Wherever a method is named below, the value is a machine-learned estimate of what it would give, not a calculation or measurement. Some random noise has been added.

The entry for B occupying one Si site at the interface between Zr5Ge3 and SiGe(100) (remark: an idealized interface) records the surrogate DFT-r2SCAN interface segregation energy as -1.2 eV.
The table lists the surrogate DFT-HSE06 binding energy (positive if they attract) (between neutral defects) for a pair made of a Mg-site vacancy and B substituting for Mg in B1 MgO as 5.58 eV.
As for the Ni(001)/rutile-structured RuO2(110) stack with a sheet density of 1.1e15 C atoms per cm² between the layers (remark: this method has passed no lab check, and failed one on pairs that react), the relaxed separation energy per unit area with surrogate r²SCAN+rVV10 comes out at 2.1 J/m^2.
What does surrogate DFT-r2SCAN give for the work of separation of the interface between Bi(0001) and MgB-terminated aluminium diboride-structured MgB2(10-14) containing 7.8 atoms of N per square nanometre (remark: not checked against measurements)? 0.5 J/m^2.
Q: What is the surrogate r²SCAN+rVV10 relaxed work of separation (cost per unit area of detaching the film, with the impurity on the more favourable face) for K(110) on rock salt-structured TiN(110) with B at 3.5 atoms per nm² between them (remark: this method has passed no lab check, and failed one on pairs that react)? A: about 0.6 J/m^2.
For the relaxed separation energy per unit area of In(101) on TiSi-terminated Mn5Si3-structured Ti5Si3(10-11) with 8.2e14 atoms/cm² of B trapped beneath the film (remark: not checked against measurements), surrogate DFT-r2SCAN yields 1.2 J/m^2.
Going by surrogate DFT-HSE06, the Eb for neutral defects (positive if bound) for a defect pair of sulfur in an interstitial position and a silver-for-germanium substitution in zinc-blende Si₀.₅Ge₀.₅ (ordered alloy) should be 1.14 eV.
Q: What is the surrogate DFT-r2SCAN segregation energy per dopant atom for one Al atom in an interstitial position at the BaGe6/Si(110) interface (remark: an idealized interface)? A: -2.3 eV.
Within the surrogate DFT-r2SCAN approximation, the interfacial segregation energy (energy at the preferred interface site, taking the semiconductor interior as zero) for the Al_Ge substitutional defect placed at the La-on-Ge(110) interface (remark: an idealized interface) takes the value -0.1 eV.
If surrogate DFT-r2SCAN is used for one Pd atom in an interstitial position at the interface of RhBi (relaxed from COD 9008914) on Si(100) (remark: an idealized interface), the resulting interface segregation energy (lowest-energy interface site minus semiconductor bulk site) is -1.8 eV.
If surrogate r²SCAN+rVV10 is used for a film of TiN(001) on TiSi2(111) (C49 type) with 5.8e14 H atoms per square centimetre at the interface (remark: this method has passed no lab check, and failed one on pairs that react), the resulting impurity-modified work of separation is 1.08 J/m^2.
According to surrogate DFT-HSE06, the binding energy (neutral defects, positive = bound) for an Y–Te defect pair (Y_Ce–Te_O) in ceria (cerium(IV) oxide) (Fm-3m) equals about 1.14 eV.
For a system consisting of Mg on the Si sublattice at the junction of a-Y0.9Hf0.1O1.55 and SiGe3(001) (remark: an idealized interface; a learned potential made the glass), the surrogate DFT-r2SCAN dopant segregation energy (best interface site relative to the semiconductor interior, negative if the interface is preferred) is -1.8 eV.
For a substitutional Sn atom at the interface of NbNi3 on Si(100) (remark: an idealized interface), we find the surrogate DFT-r2SCAN dopant segregation energy (positive if the dopant prefers the semiconductor interior to every interface site) to be 0.04 eV.
